Calculated results with some random noise added

{"formula": "h-BN", "case": "C–Si complex (C_B–Si_B)", "xc": "approximate HSE06", "ε(+2/+1) − E_v [eV]": 2.17}
{"formula": "anatase TiO2", "case": "Mg–Nb complex (Mg_Ti–Nb_Ti)", "xc": "approximate HSE06", "remark": "the host may rearrange around Mg_Ti–Nb_Ti(+2); the host may rearrange around Mg_Ti–Nb_Ti(+1)", "ε(+2/+1) − E_v [eV]": 0.93}
{"formula": "β-Si3N4", "sg": "P63/m, No. 176", "case": "B–Ti complex (B_Si–Ti_Si)", "xc": "approximate HSE06", "acceptor ionization energy (0/-1) [eV]": 0.43}
{"formula": "monoclinic HfO2", "sg": "P21/c", "case": "Ca on Hf's site next to interstitial Cu", "xc": "approximate HSE06", "ε(-1/-3) − E_v [eV]": 5.56}
{"formula": "diamond cubic Si", "case": "Au–Te complex (Au_Si–Te_Si)", "xc": "approximate HSE06", "acceptor ionization energy (0/-1) [eV]": 0.46}
{"formula": "hafnon (HfSiO4)", "case": "P on the Si site", "xc": "approximate HSE06", "remark": "some electrons of P_Si(-3) may be the host's own", "ε(-1/-3) − E_v [eV]": 6.95}
{"formula": "beta-Ga2O3", "case": "N–Ti complex (N_O–Ti_Ga)", "xc": "approximate HSE06", "ε(+2/+1) − E_v [eV]": 1.14}
{"formula": "monoclinic ZrO2", "case": "Ga–Mg complex (Ga_Zr–Mg_Zr)", "xc": "approximate HSE06", "remark": "the host may rearrange around Ga_Zr–Mg_Zr(-1)", "ε(-1/-3) − E_v [eV]": 1.93}
{"formula": "HfZrO4", "sg": "Pc", "case": "La on Zr's site next to Ti on Hf's site, an ordered alloy", "xc": "approximate HSE06", "acceptor ionization energy (0/-1) [eV]": 0.68}
{"formula": "wurtzite AlN", "sg": "P63mc, No. 186", "case": "B–B complex (B_Al–B_Al)", "xc": "approximate HSE06", "ε(+1/0) − E_v [eV]": 1.36}
{"formula": "α-quartz GeO2", "sg": "P3121", "case": "N on O's site next to Y on Ge's site", "xc": "approximate HSE06", "remark": "N_O–Y_Ge can rearrange into a lower defect; the host may rearrange around N_O–Y_Ge(+1)", "ε(+1/0) − E_v [eV]": 2.86}
{"formula": "wurtzite BeO", "sg": "P63mc", "case": "Li on Be's site next to Li on Be's site", "xc": "approximate HSE06", "ε(-1/-2) − E_v [eV]": 2.45}
{"formula": "hexagonal GaN", "case": "In–vacancy complex (In_Ga–v_Ga)", "xc": "approximate HSE06", "remark": "In_Ga–v_Ga(+1) can rearrange into a lower defect; In_Ga–v_Ga can rearrange into a lower defect", "ε(+1/0) − E_v [eV]": 0.87}
{"formula": "α-quartz SiO2", "case": "C–S complex (C_O–S_O)", "xc": "approximate HSE06", "remark": "the host may rearrange around C_O–S_O(+2)", "ε(+2/+1) − E_v [eV]": 1.84}
{"formula": "rhombohedral LaAlO3", "case": "Mg–Mg complex (Mg_Al–Mg_Al)", "xc": "approximate HSE06", "remark": "the host may rearrange around Mg_Al–Mg_Al(+2); the host may rearrange around Mg_Al–Mg_Al(+1)", "ε(+2/+1) − E_v [eV]": 0.64}
{"formula": "2H-WSe2", "sg": "P63/mmc, No. 194", "case": "N–N complex (N_Se–N_Se)", "xc": "approximate HSE06", "remark": "N_Se–N_Se(-1) has its parts in two layers; N_Se–N_Se(-2) has its parts in two layers", "ε(-1/-2) − E_v [eV]": 0.52}
{"formula": "α-Al2O3", "case": "F–vacancy complex (F_O–v_O)", "xc": "approximate HSE06", "acceptor ionization energy (0/-1) [eV]": 7.07}
{"formula": "4H-SiC", "case": "pair made of S on the C site and vanadium on the Si site", "xc": "approximate HSE06", "ε(+1/0) − E_v [eV]": 2.94}
{"formula": "periclase (MgO)", "case": "Ga–Li complex (Ga_Mg–Li_Mg)", "xc": "approximate HSE06", "ε(+1/0) − E_v [eV]": 0.26}
{"formula": "hexagonal La2O3", "sg": "P-3m1", "case": "Hf on La's site next to N on O's site", "xc": "approximate HSE06", "remark": "the host may rearrange around Hf_La–N_O(+6); Hf_La–N_O(+6) may not be converged; Hf_La–N_O(+5) may not be converged", "ε(+6/+5) − E_v [eV]": 0.9}
{"formula": "InGaZnO4", "sg": "P2/m, No. 10", "case": "gallium–oxygen divacancy (v_Ga–v_O), ordered mixed crystal", "xc": "approximate HSE06", "acceptor ionization energy (0/-1) [eV]": 0.7}
{"formula": "GaSb-I", "case": "Si–vacancy complex (Si_Sb–v_Sb)", "xc": "approximate HSE06", "remark": "Si_Sb–v_Sb(-2) can rearrange into a lower defect; the host may rearrange around Si_Sb–v_Sb(-2); Si_Sb–v_Sb can rearrange into a lower defect", "ε(0/-2) − E_v [eV]": 1.07}
{"formula": "cubic diamond (C)", "case": "Sn–C complex (Sn_C–C_i)", "xc": "approximate HSE06", "remark": "Sn_C–C_i(+2) may not be converged; Sn_C–C_i(+1) may not be converged; at or just beyond a band edge in HSE06", "ε(+2/+1) − E_v [eV]": 0.41}